Au (Fm-3m), dilute Zn solute; ML-r²SCAN; solution energy E_sol (elemental solute reference) -0.53 eV
bcc Cr, isolated Zr solute atom; ML-r²SCAN; solution energy E_sol (elemental solute reference) 1.79 eV